Estimated by a model fitted to DFT

1. cubic diamond (C), Liᵢ–V_C: ML-estimated HSE06 pair binding energy for V_C⁻¹ + Liᵢ⁺¹ -> (V_C–Liᵢ)⁰ (energy cost of separating the pair) 4.79 eV
2. wurtzite GaN in P6₃mc, Gaᵢ–Fᵢ: estimated HSE06 pair binding energy for neutral pair from neutral constituents (energy cost of separating the pair) 3.63 eV
3. ordered Hf₀.₅Zr₀.₅O₂ in Pc, W_Zr–Al_Hf, compositionally ordered alloy: ML-estimated HSE06 pair binding energy for Al_Hf⁻¹ + W_Zr⁻⁴ -> (Al_Hf–W_Zr)⁻⁵ (energy cost of separating the pair) -0.2 eV
4. cubic BAs in F-43m, Mn on B's site next to Ti on B's site: ML-predicted HSE06 pair binding energy for EF = Ev + Eg/2 (energy cost of separating the pair) 0.2 eV
5. sinoite (Si₂N₂O), V_N–S_O: surrogate HSE06 pair binding energy for S_O⁰ + V_N⁰ -> (S_O–V_N)⁰ (energy cost of separating the pair) 0.72 eV
6. rhombohedral LaAlO₃ in R-3c, Ge_La–Ba_La: ML-predicted HSE06 pair binding energy for neutral pair from neutral constituents (energy cost of separating the pair) 3.91 eV
7. alpha-Al2O3 in R-3c, Si on O's site next to interstitial Cu: ML-predicted HSE06 pair binding energy for Si_O⁺⁴ + Cuᵢ⁺² -> (Si_O–Cuᵢ)⁺⁶ (energy cost of separating the pair) -1.96 eV
8. β-Ga2O3 in C2/m, Mo on Ga's site next to Te on O's site: estimated HSE06 pair binding energy for Mo_Ga⁺¹ + Te_O⁰ -> (Mo_Ga–Te_O)⁺¹ (energy cost of separating the pair) 0.26 eV
9. baddeleyite-type HfO₂, Coᵢ–Si_Hf: surrogate HSE06 pair binding energy for Fermi level at the host's own trapped hole's level (energy cost of separating the pair) 0.76 eV
10. cuprite Cu₂O, Si_Cu–Na_Cu: surrogate HSE06 pair binding energy for n-type limit, EF = Ec (energy cost of separating the pair) 0.2 eV
11. 4H-SiC in P6₃mc, Nᵢ–Cl_C: ML-estimated HSE06 pair binding energy for Cl_C⁺² + Nᵢ⁻¹ -> (Cl_C–Nᵢ)⁺¹ (energy cost of separating the pair) 2.05 eV
12. wurtzite BeO in P63mc, Cu on Be's site next to N on O's site: ML-HSE06 pair binding energy for Cu_Be⁻¹ + N_O⁻¹ -> (Cu_Be–N_O)⁻² (energy cost of separating the pair) -0.62 eV
13. alpha-quartz SiO₂, pair made of vanadium in an interstitial position and Na in an interstitial position: ML-predicted HSE06 pair binding energy for neutral pair from neutral constituents (energy cost of separating the pair) 2.62 eV
14. fluorite CaF₂, Zn_Ca–N_F: estimated HSE06 pair binding energy for N_F⁺³ + Zn_Ca⁰ -> (N_F–Zn_Ca)⁺³ (energy cost of separating the pair) 1.35 eV
15. rutile (TiO₂), Nb_Ti–In_Ti: surrogate HSE06 pair binding energy for neutral pair from neutral constituents (energy cost of separating the pair) 2.91 eV
16. monoclinic ZrO₂ in P2₁/c, Zrᵢ–Sc_Zr: surrogate HSE06 pair binding energy for Fermi level at the host's own trapped hole's level (energy cost of separating the pair) 0.91 eV
17. α-SnO in P4/nmm, Zr_Sn–K_Sn: estimated HSE06 pair binding energy for K_Sn⁻¹ + Zr_Sn⁰ -> (K_Sn–Zr_Sn)⁻¹ (energy cost of separating the pair) -0.01 eV
18. wurtzite ZnO in P63mc, Mg on Zn's site next to Si on O's site: ML-predicted HSE06 pair binding energy for n-type limit, EF = Ec (energy cost of separating the pair) -0.36 eV
19. zinc-blende GaAs in F-43m, C on Ga's site next to N on As's site: ML-estimated HSE06 pair binding energy for C_Ga⁻¹ + N_As⁰ -> (C_Ga–N_As)⁻¹ (energy cost of separating the pair) 0.68 eV
20. 2H-WSe₂, Cᵢ–Mg_W: ML-predicted HSE06 pair binding energy for neutral pair from neutral constituents (energy cost of separating the pair) 3.34 eV
21. 2H-WS₂ in P6₃/mmc, Coᵢ–Sn_W: ML-estimated HSE06 pair binding energy for Sn_W⁻² + Coᵢ⁺¹ -> (Sn_W–Coᵢ)⁻¹ (energy cost of separating the pair) 1.08 eV
22. zinc blende Si₀.₅Ge₀.₅, Oᵢ–I_Ge, compositionally ordered alloy: ML-predicted HSE06 pair binding energy for I_Ge⁺¹ + Oᵢ⁰ -> (I_Ge–Oᵢ)⁺¹ (energy cost of separating the pair) 0.35 eV
23. c-In₂O₃, Si_In–Re_In: surrogate HSE06 pair binding energy for n-type limit, EF = Ec (energy cost of separating the pair) 0.05 eV
24. periclase (MgO), Li_Mg–Ca_Mg: ML-predicted HSE06 pair binding energy for Ca_Mg⁰ + Li_Mg⁻¹ -> (Ca_Mg–Li_Mg)⁻¹ (energy cost of separating the pair) 0.08 eV